These calculated values have been blurred a little, so none is exact

approximate HSE06 predicts that a V_Hf vacancy paired with a missing oxygen atom in monoclinic HfO2 (remark: the host may rearrange around v_Hf–v_O(+2); a lower state of v_Hf–v_O(+2) may be missing; the host may rearrange around v_Hf–v_O(+1)) has a transition level below conduction band (+2/+1) of 4.94 eV.